Machine-learning estimates for possibly hypothetical materials (not first-principles results):

Calculations on the (10-2) surface of ErFeZn2 [C2] with ML-DFT (r2SCAN) yield a work function of 3.67 eV.

With ML-r²SCAN+rVV10, we obtain for bilayer FeTaS4 (remark: this method failed a lab check) a work of separation of 0.336 J/m².

With ML-DFT (r2SCAN), we obtain for BiIn2Au [Cmcm] a plasma frequency of 5.34 eV.

With ML-r²SCAN on a learned potential's paths, we obtain for Al vacancy diffusion in Mg2AlC [P63/mmc] (path: the easiest) a migration barrier of 0.85 eV.

Calculations on Bi3Zr in contact with amorphous HfO2 with ML-DFT (r2SCAN) (remark: a learned potential made the glass) yield a unrelaxed work of separation of 0.89 J/m².

Calculations on amorphous Al oxynitride with 35% N with ML-DFT (r2SCAN) (remark: a learned potential made the glass) yield a formation energy of -2.37 eV/atom.

Calculations on Sr21Sm2O24 [P2/m] with ML-DFT (r2SCAN) yield a hole mass of 2.21 m_e.

Calculations on crystalline VWC2 in contact with amorphous Al2O3, with 4.5 interfacial O atoms per nm² with ML-DFT (r2SCAN) (remark: a learned potential made the glass) yield a unrelaxed work of separation of 2.12 J/m².

Calculations on amorphous In61La24Si15 oxide with ML-r²SCAN+rVV10 (remark: a learned potential made the glass) yield a Young's modulus of 90 GPa.

With ML-r²SCAN+rVV10, we obtain for the (100) surface plane of Ti3RuBr4 [P21/m] an ionization potential of 4.54 eV.

Calculations on amorphous Ge16S71Sb13 with an ML model of a learned potential yield a density of 2.91 g/cm³.

Calculations on NaNbOI4 [C2] with ML-DD-r²SCANH with spin-orbit coupling yield a predicted band gap of 1.65 eV.

Calculations on CaSnO3/LaScO3 on BaTiO3(001) with an ML model of a dielectric-dependent hybrid + SOC (remark: this method failed a lab check) yield a hole barrier from the first layer into the second of -0.85 eV.

With ML-DFT (r2SCAN), we obtain for Sr3Nb2As4 [P2] a predicted band gap of 0.00 eV.

Calculations on amorphous Si0.62Y0.17Sc0.13Ti0.08O1.85 with ML-DFT (r2SCAN) (remark: a learned potential made the glass) yield a formation energy of -3.17 eV/atom.

Calculations on As(0001)/PtS2 monolayer with ML-r²SCAN+rVV10 yield a unrelaxed work of separation of 0.28 J/m².